| Crystal | Symmetry | Case | Method | Result |
|---|---|---|---|---|
| ThBi | Cmcm | (010) surface | ML-RPBE | ΔE_H (RPBE) -0.67 eV |
| (100) NbNi14Sb6Te12 surface | No. 38 | - | an ML model of the study of adsorption in HSE06+D4 (starting from r2SCAN's structures) | E_ads of NH3 (HSE06+D4) -1.00 eV |
| W13Mo3 | Amm2 | (111) surface | ML-BEEF-vdW, on RPBE's structures | ΔE_ads of N* (DFT, BEEF-vdW) -1.81 eV |
| (110) Sr4Ta2Fe2AgPd surface | No. 15 | - | ML-RPBE | DFT-RPBE OOH adsorption energy 1.50 eV |
| (10-10) Ta3Te4 surface | No. 147 | - | ML-DFT (r2SCAN) | DFT-r2SCAN adsorption energy of atomic chlorine -2.49 eV |
| (11-20) Sc3In4Ga surface | No. 166 | - | an ML model of the study of adsorption in HSE06+D4 (starting from r2SCAN's structures) | E_ads of OH (HSE06+D4) -2.03 eV |
| (10-11) LaCu2Ga3 surface | No. 191 | - | an ML model of the study of adsorption in HSE06+D4 (starting from r2SCAN's structures) | E_ads of HCOO (HSE06+D4) -2.58 eV |
| (100) PtBiP surface | No. 198 | - | ML-RPBE | DFT-RPBE CO adsorption energy -0.63 eV |
| (101) BaSc5P5 surface | No. 11 | - | an ML model of the study of adsorption in HSE06+D4 (starting from r2SCAN's structures) | E_ads of CO (HSE06+D4) -1.86 eV |
| (110) Mg2Ir5ZnAl2 surface | No. 127 | - | ML-DFT (r2SCAN) | DFT-r2SCAN adsorption energy of atomic hydrogen -1.02 eV |
| (10-14) Ti4SnC2 surface | No. 166 | - | an ML model of the study of adsorption in HSE06+D4 (starting from r2SCAN's structures) | E_ads(O) from HSE06+D4 -2.92 eV |
| (001) Pd2ZnAl surface | No. 139 | - | ML-RPBE | ΔE_H (RPBE) -0.06 eV |
| (0001) CaZnC4 surface | No. 191 | - | ML-RPBE | ΔE_N (RPBE) 0.78 eV |
| (001) Fe4Pd5Ge surface | No. 1 | - | ML-RPBE | ΔE_C (RPBE) 2.90 eV |
| (10-13) Ni2RhCu6 surface | No. 187 | - | ML-DFT (r2SCAN) | DFT-r2SCAN adsorption energy of atomic hydrogen -0.61 eV |
| Ba2LaAl3Zn8 | P-42m | (101) surface | ML-RPBE | DFT-RPBE CO adsorption energy -0.82 eV |
| AuCu | Pnma | (201) surface | ML-RPBE | DFT-RPBE CO adsorption energy -0.40 eV |
| (100) RhCo6Zn3 surface | No. 11 | - | ML-RPBE | ΔE_H (RPBE) -0.35 eV |
| VWTc2 | P-3m1 | (10-10) surface | ML-DFT (r2SCAN) | DFT-r2SCAN adsorption energy of atomic hydrogen -0.95 eV |
| Zr6N5 | C2/m | (131) surface | ML-RPBE | DFT-RPBE CO adsorption energy -2.48 eV |
| MnBi (manganese bismuthide) | No. 123 | (112)-oriented surface | ML-DFT (r2SCAN) | adsorption energy of OOH calculated with the r²SCAN functional 3.09 eV |
| (010) TiAu2 surface | No. 70 | - | ML-RPBE | ΔE_H (RPBE) -0.04 eV |
| (112) FeAsP3Rh3 surface | No. 115 | - | ML-DFT (r2SCAN) | DFT-r2SCAN adsorption energy of atomic oxygen 0.07 eV |
| (114) Co3Pt4Ga surface | No. 139 | - | ML-RPBE | DFT-RPBE OH adsorption energy 0.13 eV |
| (001) Fe5SiB2 surface | No. 140 | - | an ML model of the study of adsorption in HSE06+D4 (starting from r2SCAN's structures) | E_ads(H) from HSE06+D4 -0.55 eV |
| (110) Ni7GaP2 surface | No. 139 | - | ML-RPBE | DFT-RPBE CO adsorption energy -1.67 eV |
| (100) AlLuO3 perovskite surface | - | - | ML-RPBE | DFT-RPBE CO adsorption energy -0.48 eV |
| (111) Cs4LaSn3Au3 surface | No. 216 | - | ML-BEEF-vdW, on RPBE's structures | ΔE_ads of O* (DFT, BEEF-vdW) -0.99 eV |
| (010) La2Ir3Pb5 surface | No. 72 | - | ML-DFT (r2SCAN) | DFT-r2SCAN adsorption energy of atomic carbon 2.79 eV |
| (01-18) HgAuTe2 surface | No. 166 | - | an ML model of the study of adsorption in HSE06+D4 (starting from r2SCAN's structures) | E_ads of H2O (HSE06+D4) -0.30 eV |
| (110) WIn2 surface | No. 139 | - | ML-RPBE | ΔE_H (RPBE) -0.30 eV |
| (0001) Pd8Zr27N24 surface | No. 155 | - | an ML model of the study of adsorption in HSE06+D4 (starting from r2SCAN's structures) | E_ads of OH (HSE06+D4) 0.70 eV |